Approximate values: calculated results with some random noise added.

Note on amorphous ZrO<sub>2</sub> with a V<sub>3</sub>Nb metal gate (remark: a learned potential made the glass): unrelaxed work of separation with approximate r2SCAN is 3.51 J/m².
Question: For amorphous ZrO<sub>2</sub> with a crystalline TiW metal gate (remark: a learned potential made the glass), what is the unrelaxed work of separation in approximate r2SCAN? Answer: about 3.77 J/m².
For monolayer GaSe on ZrSiSe, approximate r2SCAN+rVV10 gives the unrelaxed work of separation as about 0.11 J/m².
Density functional theory with approximate r2SCAN puts the unrelaxed work of separation for amorphous HfSiO<sub>4</sub> with an InRu metal gate (remark: a learned potential made the glass) at about 0.11 J/m².
Property: unrelaxed work of separation; system: amorphous HfO<sub>2</sub> with a largely disordered AlTl metal gate, with 4.5 O/nm² at the interface (remark: a learned potential made the glass); approximate r2SCAN value: 3.49 J/m².
Checked the approximate r2SCAN+rVV10 unrelaxed work of separation for the Mo(100)/1L HfS<sub>2</sub> junction (remark: the sheet didn't stay whole) and got 3.02 J/m².
Q: What is the approximate r2SCAN+rVV10 unrelaxed work of separation for the Ru(10-10)/1L ZrSe<sub>2</sub> junction (remark: the sheet didn't stay whole)? A: about 1.33 J/m².
